Estimates for ideal, clean interfaces

When Cr₃C(010)/Ga(001) is calculated with ML-estimated r2SCAN+rVV10, the work of separation is 3.94 J/m².
We ran ML-estimated r2SCAN+rVV10 on Sn(110)/Al(110) and found that its work of separation is 1.53 J/m².
We ran ML-estimated r2SCAN+rVV10 on LaRh(010)/Ba₃SnO(111) and found that its work of separation is 1.07 J/m².
We ran ML-estimated r2SCAN+rVV10 on MnPt(001)/cubic ZnS(100) (remark: this method failed a lab check: work of separation) and found that its work of separation is 1.95 J/m².
When the Fe(110)/polar orthorhombic hafnia-structured ZrO₂(100) interface is calculated with ML-estimated r2SCAN+rVV10 (remark: this method failed a lab check: a work of adhesion's change between two substrates), the work of separation is 1.85 J/m².
We ran ML-estimated r2SCAN+rVV10 on SnF₄(001)/CuInSe₂(101) and found that its work of separation is 0.25 J/m².
We ran ML-estimated r2SCAN+rVV10 on P6/mmm TaB2(10-11) on Pm-3m LuMg(111) and found that its work of separation is 2.6 J/m².
We ran ML-estimated r2SCAN+rVV10 on Cu₂ZnSnS₄(001)/YN(100) and found that its work of separation is 1.25 J/m².